Surrogate-model predictions for materials that may not exist:

SiSeS (space group C2/m), silicon-site aluminum; ML-HSE06 (remark: further charges may be stable); transition level above valence band (0/-1) 0.68 eV